CaSbZn2 in Cmcm | ML-r2SCAN+rVV10 | rms Fermi velocity: 6.57 ×10⁵ m/s
Y3PtGa2 in P4/mmm | ML-DFT-r2SCAN | rms Fermi velocity: 5.58 ×10⁵ m/s
Ca10MgAl2CuAg2 in C2/m | ML-DFT-r2SCAN | rms Fermi velocity: 3.02 ×10⁵ m/s
YAu3Ga2 in P6/mmm | ML-DFT-r2SCAN | rms Fermi velocity: 7.86 ×10⁵ m/s
HfNi4Ga3 in P4/mmm | ML-DFT-r2SCAN | rms Fermi velocity: 5.16 ×10⁵ m/s
ZrTaW4 in Cmmm | ML-DFT-r2SCAN | rms Fermi velocity: 6.50 ×10⁵ m/s
Ti4Rh15Sn in P4/mmm | ML-DFT-r2SCAN | rms Fermi velocity: 3.78 ×10⁵ m/s
LaTi5 in Amm2 | ML-DFT-r2SCAN | rms Fermi velocity: 1.99 ×10⁵ m/s